largely disordered PtTi on amorphous HfO2; ML-r²SCAN (remark: a learned potential made the glass; this method failed a lab check); EWF: 3.86 eV
ZrO₂ with a Ti₃Re metal gate; ML-r²SCAN (remark: a learned potential made the glass; this method failed a lab check); EWF: 3.74 eV
ZrO₂ with a Be₃Zn metal gate; ML-r²SCAN (remark: a learned potential made the glass; this method failed a lab check); EWF: 3.67 eV
crystalline VN on amorphous ZrO2 with 7 O/nm² between them; ML-r²SCAN (remark: a learned potential made the glass; this method failed a lab check); EWF: 4.77 eV
ZrO₂ with a PbTa metal gate; ML-r²SCAN (remark: a learned potential made the glass; this method failed a lab check); EWF: 4.22 eV
HfO₂ with an Al₃Ag metal gate; ML-r²SCAN (remark: a learned potential made the glass; this method failed a lab check); EWF: 3.43 eV
Al₂O₃ with an Ag₃Cu metal gate; ML-r²SCAN (remark: a learned potential made the glass; this method failed a lab check); EWF: 4.10 eV
Ni3Nb on amorphous HfO2 with 4.5 O/nm² between them; ML-r²SCAN (remark: a learned potential made the glass; this method failed a lab check); EWF: 4.54 eV
HfO₂ with a largely disordered La₃Cr metal gate; ML-r²SCAN (remark: a learned potential made the glass; this method failed a lab check); EWF: 3.32 eV
Al₂O₃ with a crystalline WV metal gate, interfacial oxygen 2 nm⁻²; ML-r²SCAN (remark: a learned potential made the glass; this method failed a lab check); EWF: 4.19 eV
SiO₂ with a Cu₃Ag metal gate; ML-r²SCAN (remark: a learned potential made the glass; this method failed a lab check); EWF: 3.98 eV
ZrO₂ with a N₃V metal gate, interfacial oxygen 7 nm⁻²; ML-r²SCAN (remark: a learned potential made the glass; this method failed a lab check); EWF: 5.07 eV
SiO₂ with a La₃In metal gate; ML-r²SCAN (remark: a learned potential made the glass; this method failed a lab check); EWF: 3.18 eV
ZrO₂ with a Pt₃Co metal gate; ML-r²SCAN (remark: a learned potential made the glass; this method failed a lab check); EWF: 5.01 eV
SiO₂ with a TaMg metal gate; ML-r²SCAN (remark: a learned potential made the glass; this method failed a lab check); EWF: 3.36 eV
ZrO₂ with a Si₃Ta metal gate; ML-r²SCAN (remark: a learned potential made the glass; this method failed a lab check); EWF: 3.95 eV
HfO₂ with a crystalline Nb₃YN₄ metal gate, interfacial oxygen 7 nm⁻²; ML-r²SCAN (remark: a learned potential made the glass; this method failed a lab check); EWF: 4.68 eV
HfO₂ with a largely disordered Ta₃Ca metal gate, interfacial oxygen 2 nm⁻²; ML-r²SCAN (remark: a learned potential made the glass; this method failed a lab check); EWF: 3.49 eV
Al₂O₃ with a MoTa metal gate; ML-r²SCAN (remark: a learned potential made the glass; this method failed a lab check); EWF: 3.92 eV
Al₂O₃ with a Zr₃Mn metal gate; ML-r²SCAN (remark: a learned potential made the glass; this method failed a lab check); EWF: 3.65 eV
ZrO₂ with a Ru₃Pb metal gate; ML-r²SCAN (remark: a learned potential made the glass; this method failed a lab check); EWF: 4.35 eV
HfO₂ with a largely disordered Rh₃Y metal gate; ML-r²SCAN (remark: a learned potential made the glass; this method failed a lab check); EWF: 4.13 eV
Al₂O₃ with a Mo₃Ti metal gate; ML-r²SCAN (remark: a learned potential made the glass; this method failed a lab check); EWF: 3.91 eV
largely disordered CrHf on amorphous Al2O3; ML-r²SCAN (remark: a learned potential made the glass; this method failed a lab check); EWF: 3.53 eV
Ba3Al on amorphous Al2O3; ML-r²SCAN (remark: a learned potential made the glass; this method failed a lab check); EWF: 3.23 eV
crystalline IrRu on amorphous ZrO2; ML-r²SCAN (remark: a learned potential made the glass; this method failed a lab check); EWF: 4.76 eV
HfO₂ with a CoSr metal gate; ML-r²SCAN (remark: a learned potential made the glass; this method failed a lab check); EWF: 3.26 eV
Al₂O₃ with a largely disordered Zr₃Pt metal gate; ML-r²SCAN (remark: a learned potential made the glass; this method failed a lab check); EWF: 3.66 eV
HfSiO₄ with a crystalline TiZrC₂ metal gate; ML-r²SCAN (remark: a learned potential made the glass; this method failed a lab check); EWF: 4.83 eV
Al₂O₃ with a Re₃Pb metal gate, interfacial oxygen 7 nm⁻²; ML-r²SCAN (remark: a learned potential made the glass; this method failed a lab check); EWF: 5.17 eV
BeNb on amorphous ZrO2 with 4.5 O/nm² between them; ML-r²SCAN (remark: a learned potential made the glass; this method failed a lab check); EWF: 3.84 eV
HfSiO₄ with a W₃Pt metal gate; ML-r²SCAN (remark: a learned potential made the glass; this method failed a lab check); EWF: 4.46 eV